Estimated by a model fitted to DFT

Compound	Symmetry	System	Method	Result
diamond cubic Si	Fd-3m	Te on Si's site next to interstitial Co	ML-estimated HSE06	binding energy E<sub>b</sub> ((Te<sub>Si</sub>–Co<sub>i</sub>)<sup>3+</sup> formed from Te<sub>Si</sub><sup>2+</sup> + Co<sub>i</sub><sup>+</sup>, isolated defects minus complex) -0.83 eV
theta-Al<sub>2</sub>O<sub>3</sub>	-	(Cu<sub>i</sub>–Na<sub>Al</sub>) defect complex	ML-estimated HSE06	binding energy E<sub>b</sub> ((Na<sub>Al</sub>–Cu<sub>i</sub>)<sup>0</sup> formed from Na<sub>Al</sub><sup>2-</sup> + Cu<sub>i</sub><sup>2+</sup>, isolated defects minus complex) 2.74 eV